Throughout this document, values are a machine-learned model's estimates of what the named functional would produce, not calculations or measurements. Some random noise has been added.

We report the ML-predicted HSE06 trapping energy (energy released when the neutral cluster binds one more neutral interstitial) for the Nb interstitial held at the BV complex in silicon as 3.85 eV.
According to ML-predicted r2SCAN+rVV10, the interfacial work of separation (both surfaces relaxed, impurity retained by the one that binds it more strongly) for Au(111) bonded to rutile-type RuO2(100) with Cl at an areal density of 10.3 nm^-2 in between (remark: this method has passed no lab check, and failed one on pairs that react) equals 1.2 J/m2.
In this work, the work of separation (relaxed, with the impurity staying on whichever surface gives the lower energy) for pseudobrookite-type Ta3N5(110) covered first with S at a dose of 9.8e14 cm^-2 and then with Cu(001) (remark: not checked against measurements) at the ML-predicted r2SCAN level is 0.2 J/m².
For the Sb(0001)/TaN-ended ε-Fe2N-type Ta2N(-12-11) interface after the addition of 9.8 atoms/nm² of N (remark: this method has passed no lab check, and failed one on pairs that react), the relaxed separation work at the ML-predicted r2SCAN+rVV10 level of theory is about 0.6 J/m².
Note on a complex of an extra S atom between lattice sites and As at a site normally held by Ge at nearest-neighbour separation in SiGe, ordered as zinc blende (the real alloy is random): association energy (energy released on pairing, with all species neutral) with ML-predicted HSE06 is about 0.7 eV.
ML-predicted HSE06 pairing energy (isolated neutral defects minus neutral pair, positive if bound) for a substitutional C atom as a nearest neighbour of the O interstitial in germanium: 0.50 eV.
With exchange and correlation described by ML-predicted r2SCAN, the interfacial work of separation (both surfaces relaxed, impurity retained by the one that binds it more strongly) for Nb(110) on YF3(010) (β-YF3 structure) with B at a coverage of 1/4 ML where the two meet (remark: not checked against measurements) is 0.3 J/m².
Next is Ag(001) deposited over 4.7 atoms/nm² of B on anti-rutile-type Ti2N(101) (remark: this method has passed no lab check, and failed one on pairs that react), where ML-predicted r2SCAN+rVV10 puts the relaxed separation work (lower of the values for leaving the impurity on the film or on the substrate) at about 2.47 J/m².
We consider Zr(0001) on Hf-ended aluminium diboride-type HfB2(0001) with 3.4 atoms/nm² of O between them (remark: this method has passed no lab check, and failed one on pairs that react), for which the ML-predicted r2SCAN+rVV10 relaxed work of separation (cost per unit area of detaching the film, with the impurity on the more favourable face) is about 3.6 J/m².
Modelling silicon containing an interstitial Pd atom attached to a vacancy with four Al on neighbouring lattice sites with ML-predicted HSE06, one finds that the trapping energy (energy released when the neutral cluster binds one more neutral interstitial) is about 2.8 eV.
As for a complex of substitutional O on the Ge site and Sr occupying one Ge site at nearest-neighbour separation in SiGe, ordered as zinc blende (the real alloy is random), the binding energy (drop in energy from two distant neutral defects to one neutral pair) with ML-predicted HSE06 comes out at about 3.4 eV.
Entry for the 1NN complex of the P_Ge substitutional defect with the Mn_i defect in SiGe: ML-predicted HSE06 complex binding energy (sum of the two neutral formation energies minus that of the neutral pair) = 0.98 eV.
